# Neural-network predictions for known or invented materials (not first-principles results)

a-Zn0.38Zr0.28Ti0.18Ta0.16O1.7
functional: ML-r2SCAN+rVV10
remark: a learned potential made the glass
dens.: 5.86 g cm⁻³

a-In0.78W0.13Sn0.09O1.74
functional: ML-r2SCAN+rVV10
remark: a learned potential made the glass
dens.: 6.94 g cm⁻³

amorphous Ge35As12Se33Te20
functional: ML-r2SCAN+rVV10
remark: a learned potential made the glass
dens.: 4.82 g cm⁻³

a-Sn0.47In0.43Si0.1O1.78
functional: ML-r2SCAN+rVV10
remark: a learned potential made the glass
dens.: 6.32 g cm⁻³

a-Ta0.62Zr0.25Si0.13O2.31
functional: ML-r2SCAN+rVV10
remark: a learned potential made the glass
dens.: 6.46 g cm⁻³

amorphous Ge64Sb6Se19La11
functional: ML-r2SCAN+rVV10
remark: a learned potential made the glass
dens.: 5.41 g cm⁻³

a-Si0.62Mg0.19Al0.19O1.72
functional: ML-r2SCAN+rVV10
remark: a learned potential made the glass
dens.: 2.53 g cm⁻³

a-Ge0.48S0.32Si0.11Mg0.09
functional: ML-r2SCAN+rVV10
remark: a learned potential made the glass
dens.: 3.72 g cm⁻³

a-Se0.69Te0.11B0.1Pb0.1
functional: ML-r2SCAN+rVV10
remark: a learned potential made the glass
dens.: 4.82 g cm⁻³

amorphous Si43Ti30Ba27 oxynitride with 37% N
functional: ML-r2SCAN+rVV10
remark: a learned potential made the glass
dens.: 4.00 g cm⁻³

amorphous Si13Ag27S60
functional: ML-r2SCAN+rVV10
remark: a learned potential made the glass
dens.: 4.07 g cm⁻³

a-Ge0.78S0.12Nb0.1
functional: ML-r2SCAN+rVV10
remark: a learned potential made the glass
dens.: 5.14 g cm⁻³

a-In0.69Ge0.24Te0.07
functional: ML-r2SCAN+rVV10
remark: a learned potential made the glass
dens.: 6.39 g cm⁻³

amorphous W48B38Al14 oxynitride with 49% N
functional: ML-r2SCAN+rVV10
remark: a learned potential made the glass
dens.: 6.14 g cm⁻³

amorphous Se67Si33 oxide
functional: ML-r2SCAN+rVV10
remark: a learned potential made the glass
dens.: 3.64 g cm⁻³

a-Se0.69Mg0.22Te0.09
functional: ML-r2SCAN+rVV10
remark: a learned potential made the glass
dens.: 4.30 g cm⁻³

a-Ge0.7Te0.3Ox
functional: ML-r2SCAN+rVV10
remark: a learned potential made the glass
dens.: 4.48 g cm⁻³

amorphous Cu49Ti44Y7 oxide
functional: ML-r2SCAN+rVV10
remark: a learned potential made the glass
dens.: 4.82 g cm⁻³

amorphous N46Ge29Ti25 oxide
functional: ML-r2SCAN+rVV10
remark: a learned potential made the glass
dens.: 3.62 g cm⁻³

a-S0.87Te0.08Ge0.05
functional: ML-r2SCAN+rVV10
remark: a learned potential made the glass
dens.: 2.47 g cm⁻³

amorphous Mo63B22P15
functional: ML-DFT (r2SCAN)
remark: a learned potential made the glass
dens.: 8.44 g cm⁻³

a-In0.75Ge0.16Mg0.09O1.54
functional: ML-r2SCAN+rVV10
remark: a learned potential made the glass
dens.: 6.28 g cm⁻³

amorphous Co0.75Y0.09Zr0.08Fe0.08 alloy
functional: ML-DFT (r2SCAN)
remark: a learned potential made the glass
dens.: 7.86 g cm⁻³

amorphous W0.63Ta0.27Si0.1 alloy
functional: ML-DFT (r2SCAN)
remark: a learned potential made the glass
dens.: 16.49 g cm⁻³

a-Te0.65Mg0.2Ge0.15
functional: ML-r2SCAN+rVV10
remark: a learned potential made the glass
dens.: 5.10 g cm⁻³

a-Zr0.59N0.27W0.09Ta0.05
functional: ML-DFT (r2SCAN)
remark: a learned potential made the glass
dens.: 8.01 g cm⁻³

a-Si0.53Se0.42As0.05
functional: ML-r2SCAN+rVV10
remark: a learned potential made the glass
dens.: 3.25 g cm⁻³

amorphous Fe0.56Co0.24B0.1Zr0.1 alloy
functional: ML-DFT (r2SCAN)
remark: a learned potential made the glass
dens.: 7.62 g cm⁻³

amorphous La45Zr55
functional: ML-DFT (r2SCAN)
remark: a learned potential made the glass
dens.: 6.38 g cm⁻³

a-Ti0.92Y0.08O1.96
functional: ML-r2SCAN+rVV10
remark: a learned potential made the glass
dens.: 4.06 g cm⁻³

a-Se0.57Bi0.43
functional: ML-r2SCAN+rVV10
remark: a learned potential made the glass
dens.: 6.65 g cm⁻³

amorphous Si58Ti42
functional: ML-DFT (r2SCAN)
remark: a learned potential made the glass
dens.: 4.18 g cm⁻³